Neural-network predictions for possibly hypothetical materials

At the ML-r2SCAN+rVV10 level, Tl2SbPd2SeS4 (space group P-42m, #111) shows an imaginary dielectric function ε2 (interband only) at 5 eV of 7.01.
At the ML-DFT-r2SCAN level, TiTaNb14 (space group Cmmm, #65) shows an imaginary dielectric function ε2 (interband only) at 5 eV of 19.5.
According to ML-DFT-r2SCAN, BaPd2PtZn (space group Imm2, #44) has an imaginary dielectric function ε2 (interband only) at 5 eV of 5.00.
According to ML-r2SCAN+rVV10, In4Te2S (space group R-3m) has an imaginary dielectric function ε2 (interband only) at 5 eV of 6.03.